However they are worded, all statements below give machine-learned estimates of the named method's results, not calculations or measurements. Some random noise has been added.

Entry for the O_i defect paired with the W interstitial at nearest-neighbour distance in β-Ga2O3: ML-estimated HSE06 binding energy (drop in energy from two distant neutral defects to one neutral pair) = 4.6 eV.
For the first-neighbour pair formed by Si occupying one O site and an extra Cu atom between lattice sites in ZnO, the ML-estimated HSE06 defect binding energy (pair and separate parts all uncharged, positive means bound) is about 2.12 eV.
For the Te vacancy immediately neighbouring the Ta-on-Te substitution in monolayer MoTe2, the defect-pair binding energy (all species neutral, positive for attraction) expected from ML-estimated HSE06 is 0.3 eV.
In the ML-estimated HSE06 description of the nearest-neighbour configuration of an extra Al atom on the monolayer and one Nb atom in place of a host Te atom in monolayer MoTe2, the neutral-pair binding energy (positive when the pair is more stable than its separate neutral parts) is 1.6 eV.
The ML-estimated HSE06 functional places the neutral complex binding energy for substitutional Li on the Zn site immediately neighbouring Mg occupying one Ga site in crystalline InGaZnO4, with Ga and Zn ordered in rows at 0.5 eV.
The ML-estimated HSE06 prediction for the association energy (energy released on pairing, with all species neutral) of Bi on the As sublattice directly beside one Sc atom in place of a host Al atom in zinc-blende AlAs is 0.1 eV.
For zinc-blende BAs with Ge substituting for B sitting right next to the Na-on-B substitution, ML-estimated HSE06 gives the neutral-pair binding energy (positive when the pair is more stable than its separate neutral parts) as 1.5 eV.
Question: For a defect pair in ZnS with a single Pd interstitial next to substitutional O on the S site, what is the binding energy (cost of moving the two defects far apart, all species neutral) in ML-estimated HSE06? Answer: about 0.36 eV.
System: an interstitial Pt atom paired with the C-on-Si substitution at nearest-neighbour distance in orthorhombic Si2N2O; functional: ML-estimated HSE06; binding energy (energy released when two neutral defects form a neutral pair): 2.00 eV.
For the binding energy (cost of moving the two defects far apart, all species neutral) of a pair of adjacent defects in CdTe comprising Zn substituting for Cd and one vanadium atom in place of a host Cd atom, ML-estimated HSE06 yields about 0.5 eV.
